formula  theory  remark  interface separation energy [J/m2]
MgI₂(0001)/HfGeTe₄(010) interface  ML-r2SCAN+rVV10  this method failed a lab check  0.16
Ir(110)/RbN₃(100) interface  ML-r2SCAN+rVV10  this method failed a lab check  1.16
Fm-3m KF(100) on P6/mmm HfB2(10-11)  ML-r2SCAN+rVV10  this method failed a lab check  0.61
RuSe₂(100)/ZnTe(110) interface, fit 2  ML-r2SCAN+rVV10  this method failed a lab check  0.66